Rough figures, taken from calculations and perturbed at random

approximate HSE06 predicts that Mg substituting for Si and the Si-on-N substitution on neighbouring sites in beta-Si3N4 in P63/m has a binding energy (positive if they attract) (Mg_Si(0) + Si_N(+1) → Mg_Si–Si_N(+1)) of 5.28 eV. approximate HSE06 predicts that the nearest-neighbour configuration of Al occupying one In site and the Ge_In substitutional defect in bixbyite In2O3 in Ia-3 has a binding energy (positive if they attract) (Al_In(0) + Ge_In(+1) → Al_In–Ge_In(+1)) of 0.03 eV. approximate HSE06 predicts that the Mg_Zr-V_O complex in monoclinic ZrO2 has a binding energy with the Fermi level at mid-gap of 1.85 eV. approximate HSE06 gives the 1NN complex of the V_O defect with a single Mg atom replacing Ti in tetragonal SrTiO3 in I4/mcm (remark: sensitive to the host's soft mode; the perfect host can distort, which the reference lacks; the host may rearrange around Mg_Ti–v_O(+2); the host may rearrange around Mg_Ti(0)) a pair binding energy (Mg_Ti(0) + v_O(+2) → Mg_Ti–v_O(+2)) of 0.1 eV.